Surrogate-model predictions

According to ML-estimated HSE06, the (Au_Ge + Ni_i) complex in zinc-blende SiGe [F-43m] (ordered alloy structure) (remark: shallow levels aren't counted) has a transition level above valence band (0/-1) of 0.39 eV.
According to ML-estimated r2SCAN, diffusion of beryllium-site molybdenum via beryllium vacancies in wurtzite beryllia [P63mc] (q=0) has a migration barrier of 2.63 eV.
At the ML-estimated HSE06 level, the (Be_B + Na_B) complex in h-boron nitride [P63/mmc] shows a binding energy (positive if they attract) (Be_B(0) + Na_B(0) + h⁺ → Be_B–Na_B(+1)) of 2.05 eV.
At the surrogate HSE06 level, the (Te_O + C_i) complex in anatase titania [I41/amd] (remark: shallow levels aren't counted) shows a transition level above valence band (+4/+2) of 2.9 eV.